Properties predicted by machine learning for possibly hypothetical materials (not calculations).

compound	symmetry	method	valence spin splitting coefficient α [eV Å]
Rb6Mg4I7Cl7	P3m1, #156	ML-r2SCAN+SOC	0.0825
P4N4F8	P42/n, #86	ML-r2SCAN+SOC	0.0000